Estimates, from a fitted model

# ML-estimated formation enthalpy [eV/atom]; ML-estimated rigidity modulus [gigapascals]; ML-estimated atomic volume [Å³ per atom]
MnMg: 0.01 35.2 17.45
GdCo0.94Mn0.06O2.968: -2.61 87 10.62
Pd3In: -0.48 49.8 15.71
Sr2MgN2: -0.76 35.8 19.21
OsAs3: -0.33 97 18.11
Ca8Sb4H2O: -1.35 30.6 24.6
Mn3Y2Ge3O12: -2.56 60 12.36
Mo2Ru: 0.05 90 14.89
Cs3MgF7: -2.85 11.7 19.74
SnGaV2: -0.19 65 16.39
sodium hexafluoroplatinate: -2.27 17.1 12.99
SrH8I2O4: -1.23 8.5 14.72
NiPt4: -0.03 82 14.29
monoclinic Ca2SO4 [P2/c, No. 13]: -2.69 28.1 14.34
Al5Dy: -0.31 44.0 19.15
Pb2Sr: -0.47 16.0 33.1
La2O2Ta2: -1.89 56 18.47
Sn49Y26: -0.69 38.1 25.8
Na2BaF4: -3.50 24.9 15.37
O3Pd4: -0.51 40.1 12.51
monoclinic La6Cl6 [P2_1/c, No. 14]: -1.88 22.0 27.3
K0.03Na0.97BF4: -3.20 10.5 12.17
Ru3Ge4: -0.33 91 14.83
Bi25AlO39: -1.33 29.4 16.17
cesium tetrabromopalladate(II): -1.44 5.1 41.8
Ta3Ce9Ba2O23: -3.65 60 15.06
AlMnNaF6: -3.43 33.9 12.18
EuIr2: -0.58 67 18.29
orthorhombic BiS0.3Te0.7I [Pnma, No. 62]: -0.30 10.8 34.8
rhombohedral Cr0.01Fe1.974P0.0095O3 [R-3c, No. 167]: -1.72 80 10.08
La2O2Na2: -2.01 16.7 24.4
Ag3Ge: 0.03 28.1 16.89